Compound	Symmetry	Case	Method	Remark	Result
RbSrGaF6	P312	-	ML-r2SCAN	-	E_f -3.4 eV per atom
Ta2Si/AlGaAs2(001)	-	-	ML-r2SCAN with HSE06 band edges	this method failed a lab check	E_c − E_F at the interface 0.9 eV
amorphous Hf0.95La0.05O1.59N0.26	-	-	ML-r2SCAN+rVV10	a learned potential made the glass	density ρ 9.5 g/cm³
FrFeSe2	C2/c	-	ML-r2SCAN+rVV10	-	hole mass 1.5 m_0
V3MgO4	#139	V and Mg on each other's sites, charge: 0	ML-r2SCAN	-	E_f (close antisite pair) 1.0 eV
In3Ni4Au	#123	-	ML-r2SCAN	-	estimated bandgap 0.0 eV
In3Au4La	#166	-	ML-r2SCAN	-	intraband plasma frequency 5.1 eV
TiInAsO6	#102	-	ML-r2SCAN	-	electron effective mass 1.0 m_0
Hf3Sc6Ti3C4N8	P63/mmc	(10-12) surface	ML-r2SCAN	-	work function 3.5 eV
PdO2	#61	Pd and O on each other's sites, charge: 0	ML-r2SCAN+rVV10	-	E_f (close antisite pair) 5.3 eV
Bi2Ag3Y3Sb2O14	#12	(001)-oriented surface	ML-r2SCAN	-	VBM depth below vacuum 4.7 eV
amorphous SiO2–HfO2 dielectric stack whose aluminum oxide interlayer contains 3.6×10¹⁴ cations per square centimetre	-	-	ML-r2SCAN	a learned potential made the glass; this method failed a lab check; the HfO2 is largely crystalline	V_t shift 0.20 V
P63mc CdSe(10-10) on Fm-3m CdF2(111)	-	-	ML-r2SCAN+rVV10	this method failed a lab check	work of separation (WoS) 0.5 J m⁻²
SnAg2BaSeS3	#1	(011)-oriented surface	ML-r2SCAN+rVV10	-	surface energy γ 0.5 J m⁻²
amorphous Y0.8Ta0.2O1.7 on 4H-SiC	-	-	ML-r2SCAN with hybrid band edges	a learned potential made the glass; this method failed a lab check	electron barrier from the semiconductor into the insulator 0.2 eV
P6422 TaSi2(10-10) on P63mc CdS(11-20)	-	-	ML-r2SCAN+rVV10	this method failed a lab check	work of separation (WoS) 1.5 J m⁻²